Surrogate-model predictions

Crystal, Theory, Work of separation [J/m²]
PrHg(110) (Pm-3m)/Sr2Ru3O10(10-1) (C2/m) interface, estimated r²SCAN+rVV10, 4.55
indium monosulfide (010) (Pnnm)/sodium peroxide (10-10) (P-62m) interface, estimated r²SCAN+rVV10, 1.12
chromium(111) (Im-3m)/cobalt(0001) (P6_3/mmc) interface, estimated r²SCAN+rVV10, 4.29
Nb4N5(001) (I4/m)/zirconium monosulfide (001) (P4/nmm) interface, estimated r²SCAN+rVV10, 1.58
magnesium oxide (100) (Fm-3m)/Y3TaO7(010) (C222_1) interface, estimated r²SCAN+rVV10, 0.49
SmRh(110) (Pm-3m)/thulium(0001) (P6_3/mmc) interface, estimated r²SCAN+rVV10, 2.92
boron(10-11) (R-3m)/CaSnF6(01-12) (R-3) interface, estimated r²SCAN+rVV10, 1.7
PdCoO2(01-12) (R-3m)/Nb6C5(11-1) (C2/m) interface, estimated r²SCAN+rVV10, 2.95